Approximate values from a learned model for possibly hypothetical materials (not first-principles results).

Na4MnPdBr8Cl4 (P21/m) / ML-r²SCAN+rVV10 shifted to the HSE06 gap / optical birefringence (λ → ∞): 0.35
Ca5CuIn3 (P63/mcm) / ML-DFT (r2SCAN) / tensile modulus: 39.1 GPa
SrZn2V2O8 (I41cd) / ML-r²SCAN+U and HSE06 / highest piezoelectric harvester figure of merit: 0.49 GPa
K3BSe3 (P21/c), (100) surface, from the bulk band edges / ML-r²SCAN+rVV10 / electron affinity χ: 1.31 eV
Cd6BTeS (P4/mmm, No. 123) / ML-DFT (r2SCAN) / atomic volume: 24.2 Å³ per atom
U3Ti7NbN13 (Ia-3) / ML-DFT (r2SCAN) / unsigned degree of spin polarisation at EF: 1.3 %
Mn4InGaPt15 (C2/m, No. 12) / ML-DFT (r2SCAN) / 550 nm reflectance: 61.2 %
Ca3Zn3W2O12 (P21/c), at 300 K / ML-DFT (r2SCAN) / anharmonic phonon line width in % of frequency (heat-capacity-weighted average): 3.42
Ba3Ta2VO9 (P-3m1, No. 164) / ML-r²SCAN+U shifted to the HSE06 gap / optical anisotropy Δn (589 nm): 0.120
BaPtFeIn2 (P4/nmm) / ML-DFT (r2SCAN) / T_lum (film thickness 10 nm): 32.0 %
GaTeS (C2/m, No. 12) / ML-r²SCAN+rVV10 shifted to the HSE06 gap / optical anisotropy Δn (589 nm): 1.11
PbMnI4 (C2/m, No. 12) / ML-r²SCAN+U+rVV10 / magnon bandwidth: 1.54 meV
Mg2HfIr5B2 (P4/mbm, No. 127) / ML-DFT (r2SCAN) / C12: 162 GPa
RbLuS2 (P6_3/mmc, No. 194) / ML-r²SCAN+rVV10 / ΘD: 277 K
CuSbOTe (Aem2, No. 39) / ML-DFT (r2SCAN) / m*_DOS (electrons): 0.67 mₑ
Sr4V3O10 (Amm2, No. 38) / ML-r²SCAN+U / S-wave velocity VS: 4.09 km/s